Machine-learning estimates, not calculations

a film of hexagonal NiAs(10-10) on SiO2(100) [I-42d] was studied in ML-predicted r²SCAN+rVV10 (remark: this method failed a lab check: work of separation), where its work of separation equals 1.4 J/m².
Im-3m Ta(111) on P63/mmc Nb2GaC(0001) was studied in ML-predicted r²SCAN+rVV10, where its work of separation equals 4.41 J/m².
Within ML-predicted r²SCAN+rVV10, a film of tetragonal Y2BiO2(103) on fcc Al(100) is found to have a work of separation of 1.16 J/m².
a film of tetragonal Si3Ge(110) [diamond structure (100)] on orthorhombic Bi2SiO5(100) was studied in ML-predicted r²SCAN+rVV10, where its work of separation equals 3.42 J/m².
Within ML-predicted r²SCAN+rVV10, a film of orthorhombic HfSi(110) on fcc Cu(100) is found to have a work of separation of 2.98 J/m².
Within ML-predicted r²SCAN+rVV10, a film of cubic AlAs(111)B on rock-salt KH(100) is found to have a work of separation of 0.99 J/m².
Within ML-predicted r²SCAN+rVV10, C2/m Gd3BiO3(20-1) on C2/m In2Ge2O7(010) is found to have a work of separation of 1.98 J/m².
Within ML-predicted r²SCAN+rVV10, I222 Ag2BaSnS4(010) on Fm-3m Mg2Si(111) is found to have a work of separation of 0.56 J/m².
Within ML-predicted r²SCAN+rVV10, a film of hexagonal Hf5Ge3(10-11) on hexagonal Co(10-10) is found to have a work of separation of 4 J/m².
a film of TiSi2(010) [Cmcm] on orthorhombic Mo2C(101) was studied in ML-predicted r²SCAN+rVV10, where its work of separation equals 4.7 J/m².
Within ML-predicted r²SCAN+rVV10, a film of cubic ScPt(110) on tetragonal CaHI(001) (remark: this method failed a lab check: work of separation) is found to have a work of separation of 0.33 J/m².
a film of C40 TaGe2(10-10) on cubic BAs(110) was studied in ML-predicted r²SCAN+rVV10 (remark: this method failed a lab check: work of separation), where its work of separation equals 2.52 J/m².
Within ML-predicted r²SCAN+rVV10, a film of L12 Ni3Si(110) on monoclinic HgCdO2(100) (remark: this method failed a lab check: work of separation) is found to have a work of separation of 2.04 J/m².
a film of rock-salt ThSe(100) on bcc V(111) was studied in ML-predicted r²SCAN+rVV10, where its work of separation equals 2.38 J/m².
the HfGeO4(112)–Mo(110) interface was studied in ML-predicted r²SCAN+rVV10 (remark: this method failed a lab check: a work of adhesion's change between two substrates), where its work of separation equals 2.75 J/m².
a film of fcc Rh(111) on orthorhombic Mo2C(010) was studied in ML-predicted r²SCAN+rVV10, where its work of separation equals 5.2 J/m².